# Learned estimates of DFT results for possibly hypothetical materials (not calculations)

[ML-r²SCAN+rVV10] monoclinic Ba₂SrIn₂As₄ (C2/m, monoclinic): universal elastic anisotropy (AU) = 0.60
[ML-r2SCAN meta-GGA] SiO2 (P3121), (01-11) surface, from the bulk band edges: CBM depth below vacuum = 2.81 eV